Within ML-HSE06+SOC, the Ge/InGaP (In fraction 0.3125) heterojunction, strained to GaAs (001) is found to have a predicted band gap of In<sub>0.3125</sub>Ga<sub>0.6875</sub>P of 1.94 eV.
Zr2Mn3Zn in R-3m was studied in ML-DFT-r2SCAN, where its bulk modulus divided by modulus of rigidity equals 1.235.
Within ML-r2SCAN shifted to the HSE06 gap, Y<sub>3</sub>Sc<sub>3</sub>Fe<sub>2</sub>S<sub>12</sub> in R-3 is found to have a predicted optical absorption onset relative to E<sub>g</sub> of 0.082 eV.
Zn<sub>6</sub>SnBi in P4/mmm was studied in ML-DFT-r2SCAN, where its resistivity scaling figure of merit ρλ for the best axis equals 8.8 ×10⁻¹⁶ Ω m².
SrAg<sub>2</sub>CuSi in I4mm was studied in ML-DFT-r2SCAN, where its elastic stiffness constant C<sub>13</sub> equals 63 GPa.
Within ML-DFT-r2SCAN, Ni<sub>4</sub>InSi in Pmc2<sub>1</sub> is found to have a resistivity scaling figure of merit ρλ for the best axis of 14.1 ×10⁻¹⁶ Ω m².
Within ML-DFT-r2SCAN, ScPdAuZn in F-43m is found to have a spin-orbit-corrected cohesive energy E<sub>coh</sub> of 3.99 eV per atom.
Within ML-DFT-r2SCAN, Ce<sub>2</sub>InC<sub>3</sub> in Immm is found to have a largest local spin moment inside an integration sphere of 0.56 Bohr magnetons.